A fitted model's guesses for known or invented materials (not simulated directly)

compound & symmetry & system & functional & remark & result \\
\hline
Cs$_3$Lu$_4$TlSe$_8$ (cesium lutetium thallium selenide) & #4 & Mg$_\text{Lu}$ & ML-HSE06 & further charges may be stable & (−/0) acceptor level above the valence band 0.2 eV \\
amorphous SiO2/HfO2 with an oxide layer of 75% Nb and 25% V & - & - & ML-r2SCAN & a learned potential made the glass; this method failed a lab check; the HfO2 is largely crystalline & ΔV$_T$ -0.28 V \\
amorphous Al$_{0.8}$Sc$_{0.2}$O$_{1.5}$/SiGe$_3$ & - & - & ML-r2SCAN with hybrid band edges & a learned potential made the glass; this method failed a lab check & ΔE$_c$ (Al$_{0.8}$Sc$_{0.2}$O$_{1.5}$ relative to SiGe$_3$) 2.6 eV \\
Ta$_2$IrB$_2$ (tantalum iridium boride) & #71 & (110) face & ML-r2SCAN & - & surface energy per unit area 3.0 J m-2 \\
In$_2$GaAlP$_4$ (indium gallium aluminum phosphide) & #160 & (11$\bar{2}$0) face & ML-r2SCAN+rVV10 & - & ionization potential 5.5 eV \\
GaCu16TcB15S33 & I-4m2 & - & ML-r2SCAN+rVV10 & - & incompressibility 115 GPa \\
Co(0001)/1L-HfS$_2$ junction & - & - & ML-r2SCAN+rVV10 & - & ideal work of separation (unrelaxed) 1.2 J m-2 \\
non-crystalline As$_{35}$Ge$_{29}$Se$_{36}$ & - & - & ML-r2SCAN with HSE06's shift & a learned potential made the glass; this method failed a lab check & estimated Tauc optical gap 1.0 eV \\
Be6GeSb & R-3m & (02-21) surface & ML-r2SCAN & - & surface energy per unit area 0.5 J m-2 \\
NbSe$_2$/1L-WSe$_2$ junction & - & - & ML-r2SCAN+rVV10 with HSE06 band edges & this method failed a lab check & electron barrier height 1.8 eV \\
KSb (potassium antimonide) & #14 & O$_\text{Sb}$ & ML-HSE06 & further charges may be stable & (−/0) acceptor level above the valence band 0.6 eV \\
crystalline Os$_3$ZrC$_4$ on top of amorphous HfO$_2$ & - & - & ML-r2SCAN & a learned potential made the glass & work of separation W$_{sep}$ without relaxation 2.0 J m-2 \\
Tl$_2$Mn$_3$S$_4$ (thallium manganese sulfide) & #72 & - & ML-r2SCAN+rVV10 & - & incompressibility 34 GPa \\
non-crystalline Sn$_{0.7}$Ga$_{0.21}$In$_{0.09}$O$_{1.85}$ & - & - & ML-r2SCAN+rVV10 & a learned potential made the glass & ΔE$_{form}$ -1.8 eV per atom \\
Tb$_3$NTe$_3$ (10$\bar{2}$) surface & #14 & - & ML-r2SCAN & 4f levels left out & ionization potential 5.2 eV \\
Cs$_3$BiS$_4$ (cesium bismuth sulfide) & #62 & at a temperature of 300 K & ML-r2SCAN+rVV10 & - & lattice thermal conductivity κ$_l$ in the absence of isotopic disorder 0.31 W m-1 K-1 \\